These calculated values have been blurred a little, so none is exact

approximate HSE06 gives the Ni_i-N_Si complex in diamond cubic silicon (Fd-3m, no. 227) (remark: the host may rearrange around N_Si–Ni_i(0)) a binding energy for neutral pair from neutral constituents (energy released on pairing) of 0.12 eV.
approximate HSE06 predicts that the Ga_i-Ca_Ga complex in hexagonal gallium nitride has a binding energy for Ca_Ga′ + Ga_i• ⇌ (Ca_Ga-Ga_i)× (energy released on pairing) of 1.24 eV.